Output of a DFT surrogate for possibly hypothetical materials (not calculations)

Compound  Symmetry  System  Functional  Remark  Result
Ba2NiRh2  Immm  -  ML-DFT-r2SCAN  -  formation energy from the elements -0.12 eV/atom
amorphous B0.7Si0.3O1N0.43 on GaN  -  -  ML-r2SCAN with hybrid band edges  a learned potential made the glass; this method failed a lab check  conduction-band offset (B0.7Si0.3O1N0.43 minus GaN) 4.13 eV
Co9Ga2Ge7  P6/mmm  -  ML-DFT-r2SCAN  -  estimated energy band gap 0.00 eV
Y3Mg3CuGaCo  P-6  -  ML-DFT-r2SCAN  -  shear modulus 30.4 GPa
Sr(001)/C-terminated WC(0001)  -  -  ML-r2SCAN+rVV10  this method failed a lab check  interfacial work of separation 3.14 J m⁻²
Y5In4Ga  P4/mmm  -  ML-DFT-r2SCAN  -  estimated energy band gap 0.00 eV
Ag2HgSnS4 (100) surface  P21/c  from the bulk band edges  ML-DFT-HSE06  -  VBM depth below vacuum 6.12 eV
ScCoSi  Cmcm  (100) surface  ML-DFT-r2SCAN  -  vacuum work function 4.11 eV
NdUO4  I41/amd  -  ML-DFT-r2SCAN  without LO-TO splitting  highest phonon wavenumber at q = 0 (without LO–TO splitting) 609 cm-1
glassy Si0.64Al0.31B0.05O0.626N0.796  -  -  ML-r2SCAN+rVV10  a learned potential made the glass  modulus of elasticity 180 GPa
Ti4V8Si9OsW2  I4/mcm  -  ML-DFT-r2SCAN  -  formation energy from the elements -0.65 eV/atom
film of cubic Na2Se(111) on cubic ScPdSb(100)  -  -  ML-r2SCAN+rVV10 with HSE06 band edges  -  valence-band offset (Na2Se minus ScPdSb) -2.76 eV